At the ML-r²SCAN level, MnPd7Ge2 (No. 139) shows a v_F,rms of 6.11 ×10⁵ m/s.

At the ML-r²SCAN level, Y8Sc3AlIr24 (No. 47) shows a v_F,rms of 2.67 ×10⁵ m/s.

At the ML-r²SCAN level, NbMo4Zr (No. 123) shows a v_F,rms of 7.12 ×10⁵ m/s.

According to ML-r²SCAN, HfGaAuIn (No. 216) has a v_F,rms of 8.2 ×10⁵ m/s.

At the ML-r²SCAN level, IrPd5Sc6 (No. 65) shows a v_F,rms of 5.81 ×10⁵ m/s.

At the ML-r²SCAN level, HgAuZn (No. 8) shows a v_F,rms of 12.4 ×10⁵ m/s.

At the ML-r²SCAN level, Zr2ZnCu2SnAu2 (No. 85) shows a v_F,rms of 5.21 ×10⁵ m/s.

According to ML-r²SCAN, Ca2Mn7 (No. 63) has a v_F,rms of 1.81 ×10⁵ m/s.

According to ML-r²SCAN, SrScSi5B6 (No. 55) has a v_F,rms of 5.22 ×10⁵ m/s.

At the ML-r²SCAN level, Y2Pd4GeGa3 (P-4m2) shows a v_F,rms of 5.53 ×10⁵ m/s.

According to ML-r²SCAN, Mg3SbZn4 (No. 139) has a v_F,rms of 10.7 ×10⁵ m/s.

According to ML-r²SCAN, Ba7PdAg4 (No. 8) has a v_F,rms of 2.87 ×10⁵ m/s.

According to ML-r²SCAN, ZrTiAg (No. 129) has a v_F,rms of 3.56 ×10⁵ m/s.

At the ML-r²SCAN level, GdSiIn5 (No. 123) shows a v_F,rms of 7.9 ×10⁵ m/s.

At the ML-r²SCAN level, YAlGa (Cmcm) shows a v_F,rms of 5.76 ×10⁵ m/s.

At the ML-r²SCAN level, SrNi4Au8 (No. 139) shows a v_F,rms of 3.92 ×10⁵ m/s.

At the ML-r²SCAN+rVV10 level, LiLa4Ti2Ni4Te6 (P1) shows a v_F,rms of 1.61 ×10⁵ m/s.

At the ML-r²SCAN level, Ce6Ru2Sn (No. 12) shows a v_F,rms of 1.58 ×10⁵ m/s.

At the ML-r²SCAN level, InBiAu2 (No. 123) shows a v_F,rms of 12.5 ×10⁵ m/s.

According to ML-r²SCAN, Zr6RuBi2 (No. 189) has a v_F,rms of 3.04 ×10⁵ m/s.

At the ML-r²SCAN level, La2Sb3Ge (No. 69) shows a v_F,rms of 6.22 ×10⁵ m/s.

According to ML-r²SCAN, La2Sn3Mn5 (Cmc21) has a v_F,rms of 1.74 ×10⁵ m/s.

At the ML-r²SCAN level, LaPd4In3 (R-3m) shows a v_F,rms of 6.84 ×10⁵ m/s.

According to ML-r²SCAN, Sr2Ir3AuGa4 (No. 115) has a v_F,rms of 5.11 ×10⁵ m/s.